Estimates, from a fitted model

# ML-estimated formation enthalpy [eV/atom]; ML-estimated linear thermal expansion coefficient [10⁻⁶ K⁻¹]
In1.97Zn0.03O3 is -1.90 8.5
orthorhombic Ag3Pb (Pmmn) is 0.01 24.7
Cs2Fe2IrI10 is -0.71 28.3
ReBr3 (P63/m) is -0.52 30.8
MgH8SeO8 is -1.26 25.2
ErTeF is -2.78 13.6
CsAg9O5 is -0.28 14.6
ordered Zn0.375Cd0.625O is -1.47 9.9
ScF2 is -3.69 13.6
TeGa6 is -0.16 13.5
K2TlS2 is -0.96 26.5
NB2 is -0.68 5.7
SrCrSiO4F is -3.15 9.4
Sm2Pt2S7 is -1.28 11.1
In2.085S2.95O0.05 is -0.75 12.0
AlMg3 is -0.03 23.8
CoVO4 is -1.88 9.1
Zn2Mo5O14 is -1.96 7.4
rhenium(IV) bromide is -0.47 29.1
ZrSiRu3C3 is -0.34 7.5
Cs3TlCl6 (P21/c) is -1.75 35.5
NbN0.392C0.588 is -0.92 7.5
NaPrO2 is -2.94 15.1
K3ZnH10N5 is -0.35 24.5